Zn<sub>3</sub>Cd<sub>2</sub>Si<sub>2</sub>TeS<sub>6</sub> [Imm2, #44] was studied in ML-r2SCAN meta-GGA, where its electronic permittivity by r2SCAN equals 6.47.
Within ML-r2SCAN meta-GGA, Sr<sub>15</sub>Si<sub>3</sub>Ge<sub>2</sub>O<sub>25</sub> [P-1, #2] is found to have an electronic permittivity of 3.20.